ML-r2SCAN+U predicts that monoclinic BaNbAsPO8 [No. 12] has an electron band mass of 3.2 m_0.

ML-r²SCAN gives orthorhombic LaAlO3 [No. 62] (temperature: 300 K) a monoisotopic lattice thermal conductivity of 8.6 W/m-K.

ML-r²SCAN predicts that orthorhombic ScPS [No. 62] has a plasma frequency ωp of 0.69 eV.

ML-r²SCAN gives amorphous Pd61B27P12 (remark: a learned potential made the glass) a formation energy of -0.20 eV atom⁻¹.

ML-r2SCAN with HSE06 band edges predicts that CaGe2 on 4H-SiC(000-1) (remark: this method failed a lab check) has an electron injection barrier of 2.93 eV.

ML-r²SCAN gives Na2(NO2)I [Pbca] an ε∞ (r2SCAN) of 2.58.

ML-r2SCAN+rVV10 gives Si0.56P0.24Ba0.2Ox glass (remark: a learned potential made the glass) a gravimetric density of 3.07 g cm⁻³.

ML-r²SCAN gives orthorhombic Sr2RuIO6 [No. 31] an electron band mass of 5.2 m_0.

ML-r2SCAN+rVV10 predicts that a (001) slab of monoclinic RbH2S3 [No. 5] has a VBM depth below vacuum of 4.64 eV.

ML-r2SCAN+rVV10 predicts that amorphous Ga55Ge32Bi13 oxide (remark: a learned potential made the glass) has a gravimetric density of 5.31 g cm⁻³.

ML-r²SCAN predicts that a (110) slab of cubic Ca2Sn [No. 225] has a surface energy γ of 0.67 J m-2.

ML-r2SCAN+rVV10 with HSE06 band edges gives P-3m1 ZrS2(0001) on a Pnma Rb2ZnCl4(001) substrate a barrier height for holes going from the film to the substrate of 0.47 eV.

ML-GGA-PBEsol gives the (10-11) surface of Y2Si [R-3m] a surface energy γ of 1.12 J m-2.

ML-r²SCAN gives Ni0.78B0.17Mo0.05 glass (remark: a learned potential made the glass; the modulus is about 15% above a fully relaxed glass's) a Young's modulus (Y) of 135 GPa.

ML-r²SCAN predicts that monoclinic Al3RhGa4 [No. 12] has a heat of formation of -0.21 eV atom⁻¹.

ML-r²SCAN predicts that the (3-2-12) surface of Ta19Co18Ge11B3 [P-3] has a work function φ of 4.42 eV.